{"formula": "Cs2HgSiTe4", "sg": "I-42m", "xc": "ML-r2SCAN+rVV10", "bulk modulus B0 [GPa]": 19}
{"formula": "PtZrO4", "sg": "I4_1md", "case": "300 K", "xc": "ML-r2SCAN meta-GGA", "monoisotopic lattice thermal conductivity [W/(m K)]": 14}